Estimates, from a fitted model

# ML-estimated index n; ML-estimated band gap [eV]; ML-estimated bulk modulus [GPa]
La3 Li3 O10 Si2 is 1.87, 6.53, 110
In1 O3 Sc1 is 2.02, 4.06, 180
P-3m1 Ba1.764H2.529I0.9Br0.1 is 2.08, 3.02, 26
As1 O4 Tl1 is 1.97, 2.87, 74
Bi2 O12 P3 Rb3 (C2/c) is 1.75, 3.71, 40
Ca2 Mn1 Ni1 O4 is 2.04, 2.60, 120
Br1 Cl1 H4 O4 is 1.61, 4.80, 12
Ca2 H12 La2 Ni1 O12 is 1.72, 4.27, 55